Surrogate-model predictions

Formula & Theory & Remark & Interface separation energy [J/m2] \\
\hline
monoclinic As$_{2}$Te$_{3}$(100) with a tetragonal YSi$_{2}$(001) overlayer & ML-estimated r2SCAN+rVV10 & this method failed a lab check: work of separation & 0.49 \\